Estimates from a network trained on simulations for real and hypothetical materials.

[ML-r2SCAN meta-GGA] MgSb2Te2Pd17 (P4/mmm): resistivity times mean free path = 17.3 ×10⁻¹⁶ Ω m²
[ML-r2SCAN meta-GGA] Bi3Ag16Ca8Sb9 (I4/mmm, #139): resistivity times mean free path = 38.1 ×10⁻¹⁶ Ω m²
[ML-r2SCAN meta-GGA] Pd3Tm4Ge (Pmm2, #25): resistivity times mean free path = 19.8 ×10⁻¹⁶ Ω m²
[ML-r2SCAN meta-GGA] Sn3AlLa3 (P21/m, #11): resistivity times mean free path = 44.3 ×10⁻¹⁶ Ω m²